| formula | symmetry | functional | result |
|---|---|---|---|
| hexagonal CaGa4Al | P6/mmm, no. 191 | ML-r2SCAN meta-GGA | ħω_p 7.24 eV |
| cubic BaAu2Sb | Fm-3m, no. 225 | ML-r2SCAN meta-GGA | ħω_p 5.50 eV |
| tetragonal Mg2Ir5CuB2 | P4/mbm, no. 127 | ML-r2SCAN meta-GGA | Drude plasma frequency calculated with r2SCAN 4.84 eV |
| BaRhCu | Pnma | ML-r2SCAN meta-GGA | ħω_p 2.00 eV |
| La8BiSe7 | Fm-3m | ML-r2SCAN+rVV10 | ħω_p 3.79 eV |
| LiTh6Fe6Ni4Ge20 | Immm | ML-r2SCAN meta-GGA | ħω_p 1.67 eV |
| monoclinic ZrSiN | C2/m, no. 12 | ML-r2SCAN meta-GGA | ħω_p 3.87 eV |
| tetragonal Mg12CuGa3 | P4/mmm, no. 123 | ML-r2SCAN meta-GGA | ħω_p 6.70 eV |